Machine-learning estimates, not calculations

With surrogate HSE06, we obtain for a single As atom replacing Ga adjacent to P at a site normally held by As in zinc-blende GaAs a binding energy evaluated at the valence band's top of -0.12 eV. With ML-predicted HSE06, we obtain for P at a site normally held by B with Ga at a site normally held by B as its nearest neighbour in bulk hexagonal BN a neutral-state association energy of 0.68 eV. With ML-HSE06, we obtain for the B_Ga substitutional defect in the first coordination shell of Sc substituting for Ga in monoclinic Ga2O3 a binding energy with pair and constituents neutral of 0.18 eV. Calculations on the Ge_Sn-H_i pair in rutile SnO2 (P42/mnm) with ML-HSE06 yield a binding energy in the neutral charge state of 0.21 eV. With ML-HSE06, we obtain for Ni on Si's site next to P on Si's site in 4H-SiC a charge-conserving binding energy for Ni_Si(0) + P_Si(+1) → Ni_Si–P_Si(+1) of 0.07 eV. Calculations on a nearest-neighbor pair of Hf at an Al site and a Ba_Al substitution in α-Al2O3 with surrogate HSE06 yield a binding energy (positive if they attract) (Ba_Al(-1) + Hf_Al(-1) → Ba_Al–Hf_Al(-2)) of 0.25 eV. With ML-estimated HSE06, we obtain for a nearest-neighbor pair of a Na_i interstitial and substitutional Cl on the Si sublattice in diamond cubic Si (Fd-3m) a E_B (neutral) of 1.02 eV. Calculations on a substitutional Sc impurity at the Si site neighboring an interstitial vanadium atom in α-quartz SiO2 (P3_221, trigonal) with estimated HSE06 hybrid DFT yield a binding energy (positive if they attract) (Fermi level at the conduction band's bottom) of -0.13 eV. With ML-estimated HSE06, we obtain for the nearest-neighbour pair of Se on the N sublattice and Hf on the Al sublattice in wurtzite AlN (P63mc) a fixed-charge binding energy for Hf_Al(0) + Se_N(0) → Hf_Al–Se_N(0) of 1.25 eV. Calculations on the C-on-O substitution and a single P atom replacing Si side by side in zircon-type HfSiO4 with surrogate HSE06 yield a reaction energy gain for C_O(-2) + P_Si(+1) → C_O–P_Si(-1) of 2.07 eV. Calculations on the As_Zr-P_O complex in monoclinic ZrO2 with ML-estimated HSE06 yield a stabilization energy of the pair in As_Zr(+1) + P_O(+3) → As_Zr–P_O(+4) of 1.91 eV. Calculations on Mg occupying one Hf site with an interstitial Na atom as its nearest neighbour in Hf0.5Zr0.5O2 in hafnia's polar orthorhombic form, with Hf and Zr in alternate (001) planes with estimated HSE06 yield a binding energy in the neutral charge state of 5.01 eV. Calculations on a complex of Ni substituting for Hf and a Zr_Hf substitution in HfO2 (Pca21) with estimated HSE06 yield a binding energy of the +1 complex of 0.01 eV. With surrogate HSE06, we obtain for an interstitial Cr atom next to Sn on the C sublattice in cubic diamond (C) a binding energy (positive if they attract) (Sn_C(0) + Cr_i(+1) → Sn_C–Cr_i(+1)) of 0.69 eV. With ML-HSE06, we obtain for carbon at an indium site paired with interstitial fluorine in zinc-blende InP (F-43m) a binding energy (positive if they attract) (C_In(+1) + F_i(-1) → C_In–F_i(0)) of 0.79 eV. With ML-predicted HSE06, we obtain for a nitrogen vacancy paired with a missing nitrogen atom in wurtzite GaN a binding energy when E_F lies at the conduction band's bottom of 1.05 eV. Calculations on the C_O substitutional defect next to a single La atom replacing In in bixbyite In2O3 with ML-predicted HSE06 yield a binding energy associated with C_O(+4) + La_In(0) → C_O–La_In(+4) of -0.02 eV. With estimated HSE06, we obtain for a silver atom occupying a zinc site next to substitutional gallium on the zinc sublattice in zinc-blende ZnSe (F-43m) an association energy for Ag_Zn(0) + Ga_Zn(+1) → Ag_Zn–Ga_Zn(+1) of 0.18 eV. With ML-estimated HSE06, we obtain for the Ge_Ga-Y_Ga pair in zinc-blende GaSb a binding energy of the complex formed via Ge_Ga(+1) + Y_Ga(0) → Ge_Ga–Y_Ga(+1) of 0.04 eV. Calculations on a nearest-neighbor pair of a Cl atom at an interstitial site and W replacing a Ge atom in diamond-cubic Ge with surrogate HSE06 yield a binding energy (positive if they attract) (W_Ge(0) + Cl_i(0) → W_Ge–Cl_i(0)) of 1.04 eV. Calculations on one Ge atom in place of a host Si atom and Ta occupying one Si site side by side in beta-Si3N4 with ML-HSE06 yield a complex binding energy for total charge 0 of 0.07 eV. With estimated HSE06, we obtain for a nearest-neighbor pair of Re replacing a Sc atom and a P_Sc substitution in bixbyite Sc2O3 an association energy for P_Sc(+2) + Re_Sc(+1) → P_Sc–Re_Sc(+3) of 0.14 eV.